Estimates, from a fitted model

Columns: ML-estimated band-gap energy [eV]; ML-estimated thermal conductivity κ [W/(cm K)]; ML-estimated volume per atom [Å^3]; ML-estimated enthalpy of formation from the elements [eV/atom]
Ag3 O3 Se1 V1 is 1.47, 0.0064, 17.20, -1.0
Ti₀.₃Ge₀.₇O₂ is 3.46, 0.08, 10.44, -2.3
Te₀.₀₆BiAgS₀.₉₄O is 1.34, 0.0049, 18.16, -0.68
FeH₅C₅O₆ is 3.15, 0.022, 10.87, -0.75
Sm₄GaBi₀.₀₂Sb₀.₉₈S₉ is 2.20, 0.0074, 22.5, -1.7
ZnS0.91O0.09 is 3.24, 0.066, 19.10, -1.1
Ge2 Na1 O6 Zn3 is 3.43, 0.027, 13.73, -1.8
Cs3Sb9(TeO8)4 is 3.53, 0.023, 15.39, -1.6
ZnPt2Se3 is 0.95, 0.026, 20.1, -0.50
Ba3 N2 is 0.82, 0.011, 27.6, -0.67
Ba1 Ge1 S3 is 3.06, 0.011, 26.7, -1.4
Li1 Sc1 Se2 is 2.17, 0.026, 20.8, -1.8
AsFeTe [P21/c] is 0.27, 0.069, 18.02, -0.24
Fe1 I2 O6 is 2.31, 0.023, 14.55, -0.69
KNa₀.₁Li₀.₉ZnO₂ [P2₁/c] is 3.86, 0.024, 13.32, -1.8
O4 Sm2 Sr1 [Pnma] is 5.08, 0.021, 15.59, -3.6